Rough figures, taken from calculations and perturbed at random

- w-AlN, N_i–N_i center: approximate HSE06 binding energy E_b (positive = bound) for N_i^{0} + N_i^{+1} -> (N_i-N_i)^{+1} 2.14 eV
- 4H-SiC, O_i–Al_Si center: approximate HSE06 transition level ε(0/-1) measured down from the CBM 1.99 eV
- HfO2 (space group Pca21), La_Hf–C_O center: approximate HSE06 binding energy E_b (positive = bound) for neutral pair from neutral constituents 2.99 eV
- wurtzite GaN, N_i–Fe_Ga center: approximate HSE06 binding energy E_b (positive = bound) for Fe_Ga^{0} + N_i^{0} -> (Fe_Ga-N_i)^{0} 0.87 eV